A fitted model's guesses for possibly hypothetical materials.

At the ML-r²SCAN+rVV10 level, Fm-3m LaMg3(100) on F-43m GaP(110) (remark: this method failed a lab check) shows an ideal work of separation (W_sep) of 1.75 J/m2. At the ML-r²SCAN+rVV10 level, a film of NiAl (110) (Pm-3m) on TiH2 (101) (I4/mmm) (remark: this method failed a lab check) shows an ideal work of separation (W_sep) of 2.28 J/m2. At the ML-r²SCAN+rVV10 level, a film of LiCoO2 (10-14) (R-3m) on LiF (100) (Fm-3m) (remark: this method failed a lab check) shows an ideal work of separation (W_sep) of 0.95 J/m2. According to ML-r²SCAN+rVV10, a film of Au (100) (Fm-3m) on BaF2 (111) (Fm-3m) (remark: this method failed a lab check) has an ideal work of separation (W_sep) of 0.49 J/m2. According to ML-r²SCAN+rVV10, Fddd TiSi2(111) on Fm-3m Rb2O(110), fit 2 (remark: this method failed a lab check) has an ideal work of separation (W_sep) of 1.31 J/m2. According to ML-r²SCAN+rVV10, a film of GaAs (110) (F-43m) on Al5C3N (0001) (P6_3/mmc) (remark: this method failed a lab check) has an ideal work of separation (W_sep) of 0.39 J/m2. According to ML-r²SCAN+rVV10, a film of Li2S (110) (Fm-3m) on Ca2Al2O5 (010) (Ima2) (remark: this method failed a lab check) has an ideal work of separation (W_sep) of 1.44 J/m2. At the ML-r²SCAN+rVV10 level, a film of Ba3In2O6 (001) (I4/mmm) on As2Se3 (010) (P2_1/c) (remark: this method failed a lab check) shows an ideal work of separation (W_sep) of 0.41 J/m2. According to ML-r²SCAN+rVV10, a film of LaSF (001) (P4/nmm) on Au (111) (Fm-3m) (remark: this method failed a lab check) has an ideal work of separation (W_sep) of 0.98 J/m2. According to ML-r²SCAN+rVV10, a film of VNi3 (001) (I4/mmm) on Rb2TeCl6 (100) (Fm-3m), fit 2 (remark: this method failed a lab check) has an ideal work of separation (W_sep) of 0.75 J/m2. At the ML-r²SCAN+rVV10 level, a film of TaAs2 (20-1) (C2/m) on LiTaO3 (11-20) (R3c) (remark: this method failed a lab check) shows an ideal work of separation (W_sep) of 1.01 J/m2. According to ML-r²SCAN+rVV10, a film of Sm (0001) (P6_3/mmc) on BaSnO3 (100) (Pm-3m) (remark: this method failed a lab check) has an ideal work of separation (W_sep) of 3.86 J/m2. At the ML-r²SCAN+rVV10 level, a film of Mg (0001) (P6_3/mmc) on CsO (011) (Immm) (remark: this method failed a lab check) shows an ideal work of separation (W_sep) of 0.23 J/m2. According to ML-r²SCAN+rVV10, Pm-3m HoMg(100) on Pm-3m Ti3InN(100) (remark: this method failed a lab check) has an ideal work of separation (W_sep) of 2.72 J/m2. At the ML-r²SCAN+rVV10 level, P63/mmc C(0001) on P-6m2 GaSe(0001) (remark: this method failed a lab check) shows an ideal work of separation (W_sep) of 0.28 J/m2. At the ML-r²SCAN+rVV10 level, a film of Pt2Si (112) (I4/mmm) on Ga2O3 (100) (C2/m) (remark: this method failed a lab check) shows an ideal work of separation (W_sep) of 0.73 J/m2. According to ML-r²SCAN+rVV10, a film of BaSnO3 (110) (Pm-3m) on Si (100) (Fd-3m) (remark: this method failed a lab check) has an ideal work of separation (W_sep) of 2.31 J/m2. According to ML-r²SCAN+rVV10, a film of In (101) (I4/mmm) on SrCaSi (001) (Pnma) (remark: this method failed a lab check) has an ideal work of separation (W_sep) of 1.26 J/m2. At the ML-r²SCAN+rVV10 level, I41/a SrWO4(101) on Fd-3m Ge(111), fit 2 (remark: this method failed a lab check) shows an ideal work of separation (W_sep) of 0.60 J/m2. According to ML-r²SCAN+rVV10, a film of Pt2Ge (10-10) (P-62m) on CuInSe2 (101) (I-42d) (remark: this method failed a lab check) has an ideal work of separation (W_sep) of 1.39 J/m2. At the ML-r²SCAN+rVV10 level, a film of Re (10-11) (P6_3/mmc) on TaO2 (100) (P4_2/mnm) (remark: this method failed a lab check) shows an ideal work of separation (W_sep) of 2.77 J/m2. At the ML-r²SCAN+rVV10 level, a film of KZnF3 (100) (Pm-3m) on CsPbBr3 (100) (Pm-3m) (remark: this method failed a lab check) shows an ideal work of separation (W_sep) of 0.61 J/m2. At the ML-r²SCAN+rVV10 level, a film of YH2 (110) (Fm-3m) on CaZrO3 (010) (Pnma) (remark: this method failed a lab check) shows an ideal work of separation (W_sep) of 1.76 J/m2. At the ML-r²SCAN+rVV10 level, a film of PdCoO2 (01-12) (R-3m) on Ge2As2Te5 (0001) (P-3m1) (remark: this method failed a lab check) shows an ideal work of separation (W_sep) of 0.69 J/m2.